Surrogate-model predictions

Crystal; Space group; Case; Method; Migration barrier [eV]
diamond-cubic Ge; -; migration of the Ti interstitial, q = 0; ML-DFT (r2SCAN); 1.2
GaAs; F-43m; Cu migration by the interstitial mechanism, zinc-blende, charge +2; ML-DFT (r2SCAN); 0.33
fcc Al; -; vacancy-mediated Cd diffusion on the Al sublattice; estimated DFT (r2SCAN); 0.8
rutile TiO2; -; migration of the Mn interstitial, q = +2; ML-predicted DFT (r2SCAN); 1.08
zinc-blende ZnTe; -; migration of the Ge interstitial, q = +2; ML-DFT (r2SCAN); 0.82
monoclinic HfO2; -; migration of the Si interstitial, q = +2; estimated DFT (r2SCAN); 2.72
YOF; R-3m; Cr migration by the interstitial mechanism, rhombohedral, charge +2; ML-predicted DFT (r2SCAN); 2.03
Rh; Fm-3m; O migration by the vacancy mechanism, fcc, on Rh's site, paired with a vacancy of Rh; surrogate DFT (r2SCAN); 1.21
zircon-type ZrSiO4; -; migration of the Ti interstitial, q = 0; ML-predicted DFT (r2SCAN); 0.69
garnet Y3Al5O12; -; migration of the Ge interstitial, q = 0; surrogate hybrid DFT (HSE06); 0.59
YF3; Pnma; Cr migration by the interstitial mechanism, orthorhombic, charge +2; ML-hybrid DFT (HSE06); 1.58
zinc-blende AlAs; -; migration of the Mo interstitial, q = 0; ML-DFT (r2SCAN); 1.69
zinc-blende GaP; -; migration of the Mo interstitial, q = +3; ML-predicted hybrid DFT (HSE06); 1.95
zircon-type HfSiO4; -; migration of the W interstitial, q = +4; ML-estimated hybrid DFT (HSE06); 1.19
Si; Fd-3m; Pd migration by the interstitial mechanism, diamond-cubic, charge +1; ML-DFT (r2SCAN); 0.25
4H-SiC; -; vacancy-mediated Sr diffusion on the Si sublattice, q = -4; ML-DFT (r2SCAN); 4.03
bulk 2H-MoS2; -; migration of the vanadium interstitial, q = 0; ML-predicted DFT (r2SCAN); 1.27
monoclinic ZrO2; -; vacancy-mediated Al diffusion on the Zr sublattice, q = -5; surrogate hybrid DFT (HSE06); 2.62
zinc-blende InP; -; migration of the Ge interstitial, q = +4; ML-estimated DFT (r2SCAN); 1.87
fluorite-type NiSi2; -; vacancy-mediated Ag diffusion on the Si sublattice; estimated DFT (r2SCAN); 1.82
diamond-cubic C; -; vacancy-mediated As diffusion on the C sublattice, q = +1; surrogate DFT (r2SCAN); 9.17
bulk 2H-WSe2; -; migration of the vanadium interstitial, q = +2; ML-DFT (r2SCAN); 1.48
Cu2O; Pn-3m; vanadium migration by the interstitial mechanism, cuprite, charge +2; ML-DFT (r2SCAN); 0.75
rock-salt MgO; -; vacancy-mediated Sb diffusion on the Mg sublattice, q = +1; estimated DFT (r2SCAN); 3.29